Neural-network predictions for known or invented materials:

Task: estimate the ML-r²SCAN result for CaTa4O11 (P6322).
Answer: shear modulus 56 GPa

Q: What does ML-r²SCAN give for cubic MgSc₃N (#221)?
A: The shear modulus is 70 GPa.

Q: What does ML-r2SCAN+rVV10 give for orthorhombic Ga₂Co₃Ge₂ (#71)?
A: The shear modulus is 79 GPa.

Task: estimate the ML-r2SCAN+rVV10 result for Cs2Sn2O5 (C2/m).
Answer: shear modulus 22.4 GPa